Estimated by a model fitted to DFT

formula & functional & remark & work of separation [J/m^2] \\
\hline
orthorhombic CrB(111)/hexagonal AlN(10-10) & ML-predicted r2SCAN+rVV10 & this method failed a lab check: work of separation & 2.08 \\
I4/mcm Zr2Si(211) on P6/mmm YGa2(0001) & ML-predicted r2SCAN+rVV10 & - & 2.68 \\
tetragonal TaRu(101)/hexagonal YSi2(10-10) & ML-predicted r2SCAN+rVV10 & - & 3.31 \\
hexagonal Hf(0001)/cubic Nb(110) & ML-predicted r2SCAN+rVV10 & - & 4.13 \\
tetragonal VNi3(101)/monoclinic Y2Si2O7(110) & ML-predicted r2SCAN+rVV10 & this method failed a lab check: work of separation & 1.94 \\
Im-3m Ta(100) on Immm K2PtS2(011) & ML-predicted r2SCAN+rVV10 & this method failed a lab check: work of separation & 1.1 \\
Pnma HfSi(110) on Pm-3m TlCl(110) & ML-predicted r2SCAN+rVV10 & this method failed a lab check: work of separation & 1.18 \\
cubic MgTe2(110)/tetragonal HfO2(100) & ML-predicted r2SCAN+rVV10 & - & 0.92 \\
rhombohedral LiRhO2(0001)/rhombohedral MgAl2Se4(0001) & ML-predicted r2SCAN+rVV10 & - & 0.36 \\
P-6m2 TaN(10-10) on I4/mmm NbGa3(001) & ML-predicted r2SCAN+rVV10 & - & 2.37 \\
cubic Pd(100)/rhombohedral CuCrO2(11-20) & ML-predicted r2SCAN+rVV10 & this method failed a lab check: work of separation & 1.9 \\
cubic NiMnSb(100)/cubic ScNiSb(110) & ML-predicted r2SCAN+rVV10 & this method failed a lab check: work of separation & 2.57 \\